Approximate values from a learned model (not simulated directly).

When La2Pd6Sb (space group R-3m) is calculated with ML-r2SCAN, the bulk modulus K is 114 GPa.
We ran ML-r2SCAN+U on a neutral vacant O site in BiRhO3 (space group R3c) (under oxygen-rich conditions) and found that its ΔEf is 3.04 eV.
We ran ML-r2SCAN+rVV10 on amorphous In72Si17Sn11 oxide (remark: a learned potential made the glass) and found that its formation energy is -2.00 eV per atom.
We ran ML-r2SCAN on Tb2O(SeO3)2(100) (space group P4_2/ncm) and found that its specific surface energy is 0.67 J m-2.